Surrogate-model predictions for possibly hypothetical materials (not simulated directly):

| formula | space group | system | theory | surface energy [J/m2] |
|---|---|---|---|---|
| (001)-oriented orthorhombic BaSr₃Ir₂N₂ surface | Pmmm, orthorhombic | - | ML-r2SCAN+rVV10 | 0.8 |
| (101̄2)-oriented trigonal Ta₄GeSi₇ surface | P3̄c1, trigonal | - | ML-r²SCAN | 2.0 |
| (001)-oriented orthorhombic BaAgZnO₃ surface | Amm2, orthorhombic | - | ML-r²SCAN | 0.7 |
| (001)-oriented tetragonal HfZrAl₆ surface | I4/mmm, tetragonal | - | ML-r²SCAN | 1.7 |
| Zr4InN2 | Cmcm | (041) surface | ML-r²SCAN | 1.7 |
| BiS3 | P21/m | (10-1) surface | ML-optB86b-vdW | 0.2 |
| (113̄)-oriented monoclinic Ba₄Ni surface | P2₁/m, monoclinic | - | ML-r²SCAN | 0.3 |
| (010)-oriented orthorhombic HgMg₂Te₃ surface | Imm2, orthorhombic | - | ML-r²SCAN | 0.3 |
| (001)-oriented tetragonal BeNb₅V₈Ru₃ surface | I4/mmm, tetragonal | - | ML-r²SCAN | 2.8 |
| (100)-oriented cubic Mn₃Ir₁₃ surface | F4̄3m, cubic | - | ML-r²SCAN | 2.9 |
| MnSb2 | I4/mcm | (001) surface | ML-r²SCAN | 0.5 |
| (001)-oriented monoclinic AmZn₃As₃ surface | Cm, monoclinic | - | ML-r²SCAN | 0.5 |
| (001)-oriented tetragonal Y₂HgSe₄ surface | I4̄m2, tetragonal | - | ML-r2SCAN+rVV10 | 0.5 |
| ZrTc2Si | P42/mmc | (102) surface | ML-r²SCAN | 2.1 |
| PbBi2O4 | Cmcm | (011) surface | ML-GGA-PBEsol | 0.3 |
| (001)-oriented orthorhombic SnS surface | Pnma, orthorhombic | - | ML-r2SCAN+D4 | 0.3 |
| (112̄3)-oriented rhombohedral Y₂Ir₅P₂ surface | R3̄m, rhombohedral | - | ML-r²SCAN | 1.8 |
| (111)-oriented P-Cu₂WS₄ surface | - | - | ML-r2SCAN+rVV10 | 0.5 |
| (100)-oriented triclinic CaGd₄O₇ surface | P1̄, triclinic | - | ML-r²SCAN | 1.0 |
| (110)-oriented monoclinic AuInTe₂ surface | C2/c, monoclinic | - | ML-r²SCAN | 0.2 |
| (111̄)-oriented monoclinic Ca₄Mg₆Ga₂Se₇ surface | C2/c, monoclinic | - | ML-r²SCAN | 0.5 |
| (101̄0)-oriented hexagonal Zr₆RuPb₂ surface | P6̄2m, hexagonal | - | ML-r²SCAN | 1.4 |
| (112)-oriented tetragonal BiTe₂ surface | I4/mcm, tetragonal | - | ML-r2SCAN+rVV10 | 0.3 |
| (010)-oriented orthorhombic ZrSnS₄ surface | Cmc2₁, orthorhombic | - | ML-r²SCAN | 0.1 |